# Estimates from a network trained on simulations

Be2F8RbTl3 in P-3m1 / ML-r²SCAN / hole density of states mass 9.7 m_e
Y2CuO4 in I4/mmm / ML-r²SCAN / hole density of states mass 2.89 m_e
As3Ce5O15 in Pnc2 / ML-r²SCAN+rVV10 / hole density of states mass 19.5 m_e
Sr4Zr3TiO12 in I4mm / ML-r²SCAN / hole density of states mass 4.9 m_e
ordered Sn0.5Ge0.5Se2 in P-42c / ML-r²SCAN+rVV10 / hole density of states mass 1.73 m_e
NaSnS2Br in P21/m / ML-r²SCAN+rVV10 / hole density of states mass 4.4 m_e
AgCoO4Pd in Imma / ML-r²SCAN+U / hole density of states mass 6.4 m_e
AuCuO4Rb2 in Amm2 / ML-r²SCAN / hole density of states mass 8.3 m_e
N5Sr5Ta in Pbcm / ML-r²SCAN / hole density of states mass 6.1 m_e
KO3RbTi in C2/c / ML-r²SCAN / hole density of states mass 7.0 m_e
C10H13ClN4O3 in P-1 / ML-r²SCAN+rVV10 / hole density of states mass 8.9 m_e
Be3Cd4O12SeSi3 in P-43n / ML-r²SCAN / hole density of states mass 22.6 m_e
C5H6N3Br in P-1 / ML-r²SCAN+rVV10 / hole density of states mass 6.9 m_e
Na2O8SrV2Zn in P-3 / ML-r²SCAN+U / hole density of states mass 8.4 m_e
Cl12KNiRuTiV in P-1 / ML-r²SCAN+U+rVV10 / hole density of states mass 5.4 m_e
Ac2ClF2H2I in R3m / ML-r²SCAN+rVV10 / hole density of states mass 5.7 m_e